Machine-learning estimates, not calculations

Q: What does ML-estimated HSE06 give for the (Li_Hf–Li_Hf) defect complex in monoclinic hafnium dioxide (remark: shallow levels aren't counted)?
A: The (2-/3-) defect level above the top of the valence band is 2.16 eV.